Every entry in this file is a machine-learned estimate of what the listed functional would return, not a calculated or measured result. Some random noise has been added.

In the estimated r2SCAN description of interstitial H where Li meets Ge(001) (remark: an idealized interface), the segregation energy per atom (most stable interface position minus a position inside the semiconductor) is -0.9 eV.
The estimated r2SCAN+rVV10 work of separation (relaxed, with the impurity staying on whichever surface gives the lower energy) for NiAl(110) in contact with CrB-type TaB(111) across an interface containing a sheet density of 8.2e14 Si atoms per cm² (remark: this method has passed no lab check, and failed one on pairs that react) is 2.13 J/m2.
Going by estimated HSE06, the neutral-pair binding energy (positive when the pair is more stable than its separate neutral parts) for the 1NN complex of the Zn_Ge substitutional defect with substitutional La on the Ge site in Ge (Fd-3m) should be 1.4 eV.
The predicted relaxed adhesion energy (work per area to split the interface, minimized over which surface keeps the impurity) for an overlayer of Pt(001) on rutile-type IrO2(110) with Cr at 0.77 monolayer coverage at the buried interface (remark: this method has passed no lab check, and failed one on pairs that react), using estimated r2SCAN+rVV10, is 4.50 J/m2.
The work of separation (relaxed, with the impurity staying on whichever surface gives the lower energy) obtained with estimated r2SCAN+rVV10 for Ta(110) on N-ended ε-Fe2N-type Ta2N(-12-11) with 10.8 H atoms per square nanometre trapped beneath the film (remark: this method has passed no lab check, and failed one on pairs that react) is 3.3 J/m2.
Method: estimated r2SCAN+rVV10; property: work of separation (relaxed, with the impurity staying on whichever surface gives the lower energy); structure: a film of Ca(111) on C-ended tungsten carbide-type WC(0001) with 11.6 atoms of B per square nanometre at the interface (remark: this method has passed no lab check, and failed one on pairs that react); value: 1.9 J/m2.
The entry for the defect formed when a vacant S site captures Na at an interstitial site in WS2 (P63/mmc) records the estimated HSE06 pair dissociation energy (energy needed to split the neutral pair into isolated neutral defects) as 1.44 eV.
Here the work of separation (relaxed, with the impurity staying on whichever surface gives the lower energy) for TiN(001) on B-ended aluminium diboride-type MgB2(0001) with 6.1 atoms of F per square nanometre where the two meet (remark: this method has passed no lab check, and failed one on pairs that react) is given by estimated r2SCAN+rVV10 as 0.7 J/m2.
Next is an extra Al atom between lattice sites at the Si(110) face beneath a layer of ErBi (relaxed from COD 1539423) (remark: an idealized interface), where estimated r2SCAN puts the segregation energy (minimum dopant energy over interface sites minus its energy within the semiconductor) at -2.5 eV.
As for Ru at an interstitial site sitting between the Ni3Ge film and the SiGe(001) surface (remark: an idealized interface), the solute segregation energy (energy with the dopant at its preferred interface site less that with it in the semiconductor) with estimated r2SCAN comes out at -2.1 eV.
Method: estimated r2SCAN; property: segregation energy (dopant energy at the best interface site minus that inside the semiconductor); structure: the Te-on-Ge substitution at the interface between Pd5B2 and Ge(001) (remark: an idealized interface); value: about -2.3 eV.
Property: dopant segregation energy; system: the Hf2Ga/SiGe(001) interface with the In_Si substitutional defect (remark: an idealized interface); estimated r2SCAN value: about -1.17 eV.
Applied to the first-neighbour pair formed by a vacancy left by a missing Ge atom and the Nb_Ge substitutional defect in SiGe, ordered as zinc blende (the real alloy is random), estimated HSE06 gives the pair binding energy (neutral charge states, negative if unbound) as about 2.8 eV.
The predicted relaxed separation energy per unit area for Ag(111) deposited over 0.82 ML of O on rhombohedral perovskite-type LaAlO3(10-14) (remark: not checked against measurements), using estimated r2SCAN, is 1.2 J/m².
The value we adopt for the estimated r2SCAN interface segregation energy of the Ga-on-Si substitution at the buried interface of Os (hcp)-covered Si(001) (remark: an idealized interface) is -0.66 eV.
The bulk-to-interface segregation energy obtained with estimated r2SCAN for an extra Mn atom between lattice sites located at the Si(110)/Mo boundary (remark: an idealized interface) is -2.5 eV.
With estimated HSE06, the neutral-interstitial binding energy for a vacancy with three Ga on neighbouring lattice sites in Si (Fd-3m) after capturing the Au interstitial is about 4.6 eV.
